Surrogate-model predictions

Formula; Functional; Work of separation W_sep [J/m²]
cubic Fe(100)/cubic RhSi(110) stack; ML-r²SCAN+rVV10; 3.78